Estimates for ideal, clean interfaces

1. cubic scandium dodecaboride (100)/cubic carbon(100) junction: ML-predicted r²SCAN+rVV10 (remark: this method failed a lab check: work of separation) interface separation energy 5.53 J m-2
2. P63/mmc Zr3Al3C5(0001) on F-43m AlSb(111)B: ML-predicted r²SCAN+rVV10 (remark: this method failed a lab check: work of separation) interface separation energy 1.72 J m-2
3. thallium(0001)/vanadium nitride (110) interface: ML-predicted r²SCAN+rVV10 (remark: this method has passed no lab check, and failed one on pairs that react) work of interfacial separation per unit area 1.45 J m-2
4. R-3m PtCoO2(0001) on Pnma ThSe2(101): ML-predicted r²SCAN+rVV10 (remark: this method failed a lab check: work of separation) interface separation energy 3.03 J m-2
5. rhombohedral silver indium oxide (01-12)/monoclinic Ba3P14(010) junction: ML-predicted r²SCAN+rVV10 interface separation energy 0.88 J m-2
6. half-Heusler lithium zinc nitride (100)/cubic barium telluride (100) junction: ML-predicted r²SCAN+rVV10 interface separation energy 0.74 J m-2
7. orthorhombic Cu3Sn(100)/hexagonal hafnium(10-11) junction: ML-predicted r²SCAN+rVV10 interface separation energy 3.41 J m-2
8. P21/m Nb2Se3(10-1) on Fm-3m BaSe(100): ML-predicted r²SCAN+rVV10 (remark: this method failed a lab check: work of separation) interface separation energy 0.44 J m-2